Estimates, from a fitted model

# ML-estimated elastic constant C11 [gigapascals]; ML-estimated Debye temperature [K]
TaGe3, 250 390
CsCdI3, 24.2 110
Cs5ZrF9, 45.6 190
Fe0.83Co0.17, 232 450
ZnMo2, 323 420
Rb0.92Na0.08, 3.83 61
NdLiO2, 180 420
BaMgTi [Im-3m], 49.0 190
LaTm7O12, 241 390
YCo [No. 221], 122 300
LuNi1.97B2Rh0.03C, 292 390
VAlPd1.9Au0.1, 201 270
Si0.92Ge0.08O2, 87 560
YV6Ge6, 287 520
CsCaI3, 26.6 120
Rb2AgBiCl6, 43.1 160
MgMnTe2, 50 180
CuSi2O5, 171 490
ZrGe, 222 420
Nd4.55IrMg0.45, 69 170
CeSm3Si3O12, 249 470
Ir0.06Re0.94, 606 410
Mg0.4Sc0.6 [P63/mmc], 90 370
ZnNd2O4, 206 390